Surrogate-model predictions

Within ML-estimated r2SCAN+rVV10, the tetragonal BaTe3(101)/orthorhombic LaLuO3(111) interface is found to have a work of separation of 0.83 J m-2.

the cubic PbTiO3(110)/tetragonal BaHfN2(001) interface was studied in ML-estimated r2SCAN+rVV10, where its work of separation equals 0.86 J m-2.

the cubic Laves phase MgCu2(100)/cubic MgS(100) interface was studied in ML-estimated r2SCAN+rVV10 (remark: this method failed a lab check: work of separation), where its work of separation equals 0.84 J m-2.

the hexagonal LiPd(10-11)/hexagonal CdSe(10-10) interface was studied in ML-estimated r2SCAN+rVV10 (remark: this method failed a lab check: work of separation), where its work of separation equals 1.4 J m-2.

Within ML-estimated r2SCAN+rVV10, the trigonal Ti6O(10-10)/β-Ta2N(10-10) interface is found to have a work of separation of 5.98 J m-2.

P-6m2 NbN(10-11) on Fm-3m TiN(100) was studied in ML-estimated r2SCAN+rVV10, where its work of separation equals 2.48 J m-2.

the NiAs-type RhTe(10-10)/cubic Nb3Al2C(110) interface was studied in ML-estimated r2SCAN+rVV10, where its work of separation equals 2.8 J m-2.

P63/mmc CuScO2(11-20) on Cmcm Sr3Sn2O7(100) was studied in ML-estimated r2SCAN+rVV10, where its work of separation equals 1.57 J m-2.